Surrogate-model predictions

We ran ML-r2SCAN+rVV10 on Ni (100) grown on CaB$_2$O$_4$ (001) (remark: this method failed a lab check: work of separation) and found that its work of separation is 0.87 J/m².